Sc3MnO6 in Cmc21, T = 300 K
functional: ML-r2SCAN+U
κ_lat without phonon-isotope scattering: 3 W/m·K

LaInOC in Pca21
functional: ML-DFT-r2SCAN
isotope-pure κph at T = 300 K, averaged over directions (BTE, r2SCAN): 6 W/m·K

Cs4WS5 in P21/m
functional: ML-DFT-r2SCAN
isotope-pure κph at T = 300 K, averaged over directions (BTE, r2SCAN): 0.4 W/m·K

K2SnHgSe2S2 in P21/c, T = 300 K
functional: ML-r2SCAN+rVV10
κ_lat without phonon-isotope scattering: 0.4 W/m·K

KBaScO3 in P-1, T = 300 K
functional: ML-DFT-r2SCAN
κ_lat without phonon-isotope scattering: 2.2 W/m·K

tin tetrafluoride (SnF4) in I4/mmm, T = 300 K
functional: ML-r2SCAN+rVV10
κ_lat without phonon-isotope scattering: 6 W/m·K

HgInGaSe3S in P1, at 300 K
functional: ML-r2SCAN+rVV10
κ_lat without phonon-isotope scattering: 1.5 W/m·K

Cs2AgAl3Ti3O12 in Cc, temperature: 300
functional: ML-DFT-r2SCAN
isotope-pure κph at T = 300 K, averaged over directions (BTE, r2SCAN): 1.3 W/m·K